Estimated by a model fitted to DFT

Within ML-r²SCAN+rVV10, Si2N2O(110) with a TiTc(110) overlayer (remark: this method failed a lab check: work of separation) is found to have a work per unit area to separate the interface into two free surfaces of 2.4 J m-2.